Estimated by a model fitted to DFT

[ML-estimated HSE06] θ-Al2O3, nearest-neighbour pair of Ga occupying one Al site and the Co_i defect: binding energy (positive if they attract) (between neutral defects) = 0.24 eV
[surrogate HSE06] wurtzite BeO (space group P63mc), Sc_Be-V_Be pair: binding energy of the -3 complex = -0.25 eV
[estimated HSE06] HfO2 (space group Pca21), C_O-K_i pair: fixed-charge binding energy for C_O(-2) + K_i(+1) → C_O–K_i(-1) = 0.75 eV
[estimated HSE06] wurtzite ZnO, La_Zn-Si_Zn pair: binding energy for all-neutral constituents = -0.81 eV
[surrogate HSE06] wurtzite GaN, nearest-neighbour configuration of Y substituting for Ga and one Si atom in place of a host Ga atom: defect-pair binding energy for Si_Ga(+1) + Y_Ga(0) → Si_Ga–Y_Ga(+1) = 0.14 eV
[ML-predicted HSE06] wurtzite AlN, complex of Br at a site normally held by N and the Sn_Al substitutional defect at nearest-neighbour separation: neutral binding energy = 1.59 eV
[ML-HSE06] β-Si3N4, In_Si-P_Si pair: binding energy associated with In_Si(-1) + P_Si(+1) → In_Si–P_Si(0) = 0.8 eV
[estimated HSE06] zircon, ZrSiO4, Al_Si-Sc_Si complex: binding energy (positive if they attract) (Al_Si(-1) + Sc_Si(-1) → Al_Si–Sc_Si(-2)) = -0.34 eV
[ML-predicted HSE06] monoclinic ZrO2, complex of B in place of one Zr atom and an extra, interstitial Co atom: complex binding energy with E_F at mid-gap = 1.79 eV
[ML-HSE06] InGaZnO4 (space group P2/m), nearest-neighbor pair of Zr substituting for Ga and a B atom occupying a Zn site, an ordered alloy: pair binding energy at total charge +2 = -0.05 eV
[ML-HSE06] silicon, single Na interstitial immediately neighbouring an extra Co atom between lattice sites: binding energy (positive if they attract) (between neutral defects) = 0.23 eV
[ML-predicted HSE06] zinc-blende GaP (space group F-43m), nearest-neighbour pair of Co at an interstitial site and Be at a site normally held by Ga: binding energy of the pair in charge state -1 = 0.34 eV